Approximate values from a learned model:

compound; symmetry; theory; predicted E_g (with SOC) [eV]
Cd2Sb4Pb2O11; P1; ML-HSE06; 3.18